Machine-learning estimates, not calculations

crystal & space group & system & theory & energy released by the reaction As_Hf(-1) + Sr_Hf(-2) → As_Hf–Sr_Hf(-3) [eV] \\
\hline
HfO2 & Pca21 & complex of substitutional arsenic on the hafnium sublattice and a Sr_Hf substitution & surrogate HSE06 & 0.09 \\